{"formula": "SnRbCl2F", "sg": "P21/m, monoclinic", "xc": "ML-r2SCAN+rVV10", "shear modulus G [GPa]": 7.6}
{"formula": "OsBa3O6", "sg": "P21/c, monoclinic", "xc": "ML-r²SCAN", "shear modulus G [GPa]": 29.0}
{"formula": "MnBaGe2Se4", "sg": "Cmcm, orthorhombic", "xc": "ML-r2SCAN+rVV10", "shear modulus G [GPa]": 19.7}
{"formula": "Sr3Zr4Ge(AsO4)8", "sg": "Cm", "xc": "ML-r²SCAN", "shear modulus G [GPa]": 31.0}
{"formula": "LuYBa3S6", "sg": "R-3c, rhombohedral", "xc": "ML-r2SCAN+rVV10", "shear modulus G [GPa]": 33.2}
{"formula": "VCrO2ClF", "sg": "I4/m, tetragonal", "xc": "ML-r2SCAN+U", "shear modulus G [GPa]": 32.7}
{"formula": "Ra4ZrO6", "sg": "R-3c", "xc": "ML-r²SCAN", "shear modulus G [GPa]": 34.8}
{"formula": "K2C6O13", "sg": "C2/m, monoclinic", "xc": "ML-r2SCAN+rVV10", "shear modulus G [GPa]": 9.7}
{"formula": "Ga2Zn4Pt3", "sg": "P4/mbm, tetragonal", "xc": "ML-r²SCAN", "shear modulus G [GPa]": 44.6}
{"formula": "OsIr2Zn", "sg": "P4/mmm", "xc": "ML-r²SCAN", "shear modulus G [GPa]": 150}
{"formula": "Ba2C6O", "sg": "P-3m1, trigonal", "xc": "ML-r2SCAN+rVV10", "shear modulus G [GPa]": 67}
{"formula": "RhV7Nb7Ta", "sg": "P1, triclinic", "xc": "ML-r²SCAN", "shear modulus G [GPa]": 43.4}